ML-r2SCAN+rVV10 predicts that the (001) surface of Sr5TaSbN4 (space group P4/nmm) has an ionization energy of 2.77 eV.

ML-r2SCAN meta-GGA predicts that the LiNiLaMoO6(110) surface (space group Pna21) has an ionization energy of 5.55 eV.

ML-r2SCAN meta-GGA predicts that the Ca2BeZn2Si3As10(30-2) surface (space group C2) has an ionization energy of 4.79 eV.

ML-r2SCAN meta-GGA predicts that the Ca2LaFeGa2O8(12-1) surface (space group P21/m) has an ionization energy of 5.24 eV.

ML-r2SCAN+rVV10 predicts that the KRb2Na3Ru3O9(2-30) surface (space group P-1) has an ionization energy of 2.76 eV.

ML-r2SCAN+rVV10 predicts that the Bi6PbSe8O9(0001) surface (space group P-31m) has an ionization energy of 5.35 eV.

ML-r2SCAN meta-GGA gives the Zn2GeAs4(011) surface (space group Pnma) an ionization energy of 4.82 eV.

ML-r2SCAN meta-GGA predicts that the RbAg2SbS4(100) surface (space group I-42m) has an ionization energy of 5.39 eV.